Estimates, from a fitted model

Columns: ML-estimated band gap [eV]; ML-estimated Debye characteristic temperature [kelvins]; ML-estimated volume per atom [Å³]; ML-estimated formation enthalpy [eV/at.]; ML-estimated modulus of compression [gigapascals]
Si3Te2Au: 0.85 226 24.4 -0.11 48.0
Ge2S2Bi2Se3: 0.80 199 24.9 -0.37 44.2
Zn0.92Cd0.08S: 3.44 329 20.2 -1.02 75
Ca10LaAu6O18F5: 2.71 327 14.00 -2.34 95
GaAs0.91Bi0.09: 0.87 315 23.3 -0.37 73
BaLaBrO2: 4.86 253 22.7 -3.30 59
K1.97Rb0.03S: 2.14 246 34.0 -1.33 22.1
Cu2Sn0.3Si0.7S3 [Cc]: 1.79 326 18.42 -0.53 83
Rb(SbSe2)2: 1.36 152 30.6 -0.53 19.7
KBiSeO: 1.30 190 24.3 -1.13 39.4
CrGa(CuTe2)2: 0.68 201 26.0 -0.30 46.7
Al2PtS5: 1.79 328 18.77 -0.99 58
CrCdGe2As4: 0.44 237 22.1 -0.10 67
Lu0.8Gd1.2O3: 5.49 376 14.71 -3.83 144
dicalcium hexaborate: 7.80 661 9.83 -2.94 103
AlSb0.73P0.27: 1.64 329 26.4 -0.37 65
BaMgCdN2: 1.60 334 17.01 -0.52 79
Tl2AgBi0.1Sb0.9Br6 [Fm-3m]: 1.97 122 32.5 -0.73 21.9
Pb2Pt0.5Sn0.5SbO6.5: 2.24 291 13.84 -1.39 105
Li2CeAs0.5P1.5: 0.84 353 19.81 -1.15 53
Na2Pt(BrO3)6: 2.84 239 14.81 -0.29 24.0
NbAgSe1.9S0.1O7: 3.07 334 14.05 -1.44 43.9
CoBi2WO6: 2.04 280 13.13 -1.57 104
CdSb0.94P0.06: 0.48 177 28.4 -0.07 47.2
NbO0.267S0.623N: 1.53 478 12.98 -1.32 210
Be0.02Cd0.98As2: 1.06 215 25.0 -0.08 45.1
NaHg2PO4: 3.06 228 14.96 -1.71 53
Rb2HgSe2: 2.63 130 36.0 -0.97 17.8
Cs2Sn0.7In0.3I5.91: 1.28 98.9 45.2 -1.09 10.3
KAsPbS3: 1.95 176 26.8 -0.65 21.4
Ba3ZnPtO6: 2.65 324 15.50 -2.24 112
ZnCdSO: 2.46 282 17.62 -1.20 88